{"formula": "tetragonal Tb2CoAl4Ge2(001) surface", "sg": "I4/mmm, No. 139", "xc": "ML-RPBE", "adsorption energy of H by RPBE [eV]": 0.12}